Machine-learning estimates, not calculations

We ran ML-HSE06 on Zr on the Ga site next to a H_i interstitial in wurtzite GaN [P63mc] and found that its binding energy (positive if they attract) (Zr_Ga(+1) + H_i(-1) → Zr_Ga–H_i(0)) is 1.21 eV.